Estimates, from a fitted model

Columns: ML-estimated static dielectric constant; ML-estimated thermal conductivity λ [W/(m K)]; ML-estimated band gap [electron volts]
NdLaO3 | 28.7 2.18 5.1
Ti7Nb3Sr2Dy3O28 | 44.4 1.30 3.3
CuZrO3 (copper zirconate) | 15.4 4.22 2.7
Cu3ZnCl8 | 5.5 1.44 2.4
BaLi2P4O12 | 6.8 1.57 7.9
AgCo2O8Rh3 | 12.0 3.98 1.1
Pb2Zr2SrO8 | 37.0 1.38 3.0
MgCeAsO | 19.6 3.46 1.1